formula & functional & density [g/cm³] \\
\hline
amorphous Sb73Al27 oxide & an ML model of a learned potential & 4.17 \\
amorphous Si19Ge12Se58S11 & an ML model of a learned potential & 3.13 \\
amorphous As7Ge6Se87 & an ML model of a learned potential & 4.07 \\
amorphous Ge41Si11As31Te17 & an ML model of a learned potential & 4.81 \\
a-Ge$_{0.09}$Si$_{0.16}$Te$_{0.41}$Se$_{0.34}$ & an ML model of a learned potential & 4.27 \\
amorphous Ti43Si30Y27 oxynitride with 20% N & an ML model of a learned potential & 4.12 \\
a-Ge$_{0.07}$Si$_{0.29}$Te$_{0.64}$ & an ML model of a learned potential & 4.34 \\
amorphous tantalum silicon scandium oxynitride (Si/(Ta+Si+Sc) = 0.38, Sc/(Ta+Si+Sc) = 0.2, N/(N+O) = 0.35) & an ML model of a learned potential & 5.43 \\
a-Si$_{0.44}$Sr$_{0.35}$Y$_{0.21}$O$_{1.55}$ & an ML model of a learned potential & 3.82 \\
amorphous Te51Y29Mg20 oxide & an ML model of a learned potential & 4.68 \\
a-As$_{0.37}$Te$_{0.63}$ & an ML model of a learned potential & 5.49 \\
amorphous silicon scandium magnesium aluminum oxynitride (Sc/(Si+Sc+Mg+Al) = 0.16, Mg/(Si+Sc+Mg+Al) = 0.06, Al/(Si+Sc+Mg+Al) = 0.05, N/(N+O) = 0.23) & an ML model of a learned potential & 2.71 \\